orthorhombic Ir₂CdLi₂Se₅ (#26) by ML-r2SCAN meta-GGA => valence-band hole effective mass 1.2 m_0
La2AgPdO6 (P-1), (01-1) surface by ML-RPBE => RPBE-calculated hydrogen adsorption energy ΔE_H* -1.7 eV
interface between crystalline NbTaC₂ and a-ZrO₂, with 7 O/nm² at the interface by ML-r2SCAN meta-GGA (remark: a learned potential made the glass; this method failed a lab check) => Φ_m,eff 3.9 eV
orthorhombic CuBa₃ (100) surface (#63) by ML-r2SCAN meta-GGA => workfunction 2.3 eV